Learned estimates of DFT results for possibly hypothetical materials (not simulated directly)

| compound | space group | theory | result |
|---|---|---|---|
| cubic YFeNi<sub>3</sub>Rh<sub>3</sub> | Pm-3m | ML-r²SCAN, quasi-harmonic to first order | r²SCAN orientation-averaged coefficient of linear thermal expansion at room temperature 11.1 ppm/°C |
| cubic CuAc<sub>2</sub>O<sub>4</sub> | Fd-3m | ML-r²SCAN, quasi-harmonic to first order | r²SCAN orientation-averaged coefficient of linear thermal expansion at room temperature 9.9 ppm/°C |
| monoclinic LiGeTaO<sub>5</sub> | P2<sub>1</sub>/c | ML-r²SCAN, quasi-harmonic to first order | r²SCAN orientation-averaged coefficient of linear thermal expansion at room temperature 6.5 ppm/°C |
| cubic Mg<sub>3</sub>BeSe<sub>4</sub> | P-43m | ML-r²SCAN+rVV10 | orientation-averaged linear expansion coefficient α(300 K) 6.2 ppm/°C |
| tetragonal Cd<sub>2</sub>Pd<sub>3</sub>Pt<sub>2</sub>RhO<sub>12</sub> | P4/nmm | ML-r²SCAN, quasi-harmonic to first order | r²SCAN orientation-averaged coefficient of linear thermal expansion at room temperature 5.9 ppm/°C |
| GaF3 | Cmcm | ML-r²SCAN, quasi-harmonic to first order | r²SCAN orientation-averaged coefficient of linear thermal expansion at room temperature 16.0 ppm/°C |
| trigonal Ba<sub>3</sub>NiTa<sub>2</sub>O<sub>9</sub> | P-3m1 | ML-r²SCAN+U | orientation-averaged linear expansion coefficient α(300 K) 9.5 ppm/°C |
| orthorhombic BaMgAg<sub>4</sub> | Cmmm | ML-r²SCAN, quasi-harmonic to first order | r²SCAN orientation-averaged coefficient of linear thermal expansion at room temperature 20.4 ppm/°C |
| trigonal CaLaRh | P3m1 | ML-r²SCAN | orientation-averaged linear expansion coefficient α(300 K) 12.5 ppm/°C |
| Gd3GaO6 | Cmc21 | ML-r²SCAN | orientation-averaged linear expansion coefficient α(300 K) 8.5 ppm/°C |
| monoclinic BaThTa<sub>2</sub>O<sub>8</sub> | C2 | ML-r²SCAN, quasi-harmonic to first order | r²SCAN orientation-averaged coefficient of linear thermal expansion at room temperature 9.2 ppm/°C |
| tetragonal Ge<sub>13</sub>Zn<sub>3</sub> | P4/mmm | ML-r²SCAN, quasi-harmonic to first order | r²SCAN orientation-averaged coefficient of linear thermal expansion at room temperature 9.5 ppm/°C |
| CaAg2In2 | Cccm | ML-r²SCAN, quasi-harmonic to first order | r²SCAN orientation-averaged coefficient of linear thermal expansion at room temperature 19.9 ppm/°C |
| tetragonal Zn<sub>3</sub>Sn<sub>4</sub>B<sub>4</sub>Pd | P4/mmm | ML-r²SCAN, quasi-harmonic to first order | r²SCAN orientation-averaged coefficient of linear thermal expansion at room temperature 14.7 ppm/°C |
| hexagonal Ni<sub>2</sub>TiTe | P-6m2 | ML-r²SCAN, quasi-harmonic to first order | r²SCAN orientation-averaged coefficient of linear thermal expansion at room temperature 14.0 ppm/°C |
| MgSnAs2 | I-42d | ML-r²SCAN | orientation-averaged linear expansion coefficient α(300 K) 5.1 ppm/°C |
| trigonal Ti<sub>3</sub>NbN<sub>4</sub> | P3m1 | ML-r²SCAN, quasi-harmonic to first order | r²SCAN orientation-averaged coefficient of linear thermal expansion at room temperature 7.1 ppm/°C |
| Mn3NiIr4 | Pmmm | ML-r²SCAN, quasi-harmonic to first order | r²SCAN orientation-averaged coefficient of linear thermal expansion at room temperature 9.0 ppm/°C |
| tetragonal Ti<sub>2</sub>CSb | P4/mmm | ML-r²SCAN | orientation-averaged linear expansion coefficient α(300 K) 9.8 ppm/°C |
| orthorhombic Ca<sub>2</sub>HfMoO<sub>6</sub> | Fdd2 | ML-r²SCAN | orientation-averaged linear expansion coefficient α(300 K) 7.9 ppm/°C |
| monoclinic BeGa<sub>4</sub>S<sub>7</sub> | C2 | ML-r²SCAN | orientation-averaged linear expansion coefficient α(300 K) 7.8 ppm/°C |
| hexagonal Ti<sub>2</sub>GaIr | P6<sub>3</sub>/mmc | ML-r²SCAN | orientation-averaged linear expansion coefficient α(300 K) 8.8 ppm/°C |
| tetragonal ZnAl<sub>2</sub>GeN<sub>4</sub> | I-42m | ML-r²SCAN+rVV10, quasi-harmonic to first order | r²SCAN orientation-averaged coefficient of linear thermal expansion at room temperature 3.6 ppm/°C |
| Hf3NbO4 | Pm-3m | ML-r²SCAN | orientation-averaged linear expansion coefficient α(300 K) 6.5 ppm/°C |
| monoclinic Zn<sub>2</sub>CdMo<sub>3</sub>O<sub>12</sub> | P2<sub>1</sub>/c | ML-r²SCAN, quasi-harmonic to first order | r²SCAN orientation-averaged coefficient of linear thermal expansion at room temperature 9.9 ppm/°C |
| monoclinic Ag<sub>23</sub>PbTcSb<sub>7</sub>O<sub>32</sub> | C2 | ML-r²SCAN | orientation-averaged linear expansion coefficient α(300 K) 8.4 ppm/°C |
| CaBeGe | I41md | ML-r²SCAN, quasi-harmonic to first order | r²SCAN orientation-averaged coefficient of linear thermal expansion at room temperature 12.5 ppm/°C |
| Sr4Ca2Hf3O10S2 | P21/c | ML-r²SCAN, quasi-harmonic to first order | r²SCAN orientation-averaged coefficient of linear thermal expansion at room temperature 9.1 ppm/°C |
| orthorhombic Ni<sub>2</sub>FeS<sub>4</sub> | Imma | ML-r²SCAN | orientation-averaged linear expansion coefficient α(300 K) 9.9 ppm/°C |
| orthorhombic Ag<sub>3</sub>Si | Pmmn | ML-r²SCAN, quasi-harmonic to first order | r²SCAN orientation-averaged coefficient of linear thermal expansion at room temperature 22.6 ppm/°C |
| rhombohedral BaPd<sub>3</sub> | R-3m | ML-r²SCAN, quasi-harmonic to first order | r²SCAN orientation-averaged coefficient of linear thermal expansion at room temperature 13.9 ppm/°C |
| ZrVHfNb | F-43m | ML-r²SCAN, quasi-harmonic to first order | r²SCAN orientation-averaged coefficient of linear thermal expansion at room temperature 7.7 ppm/°C |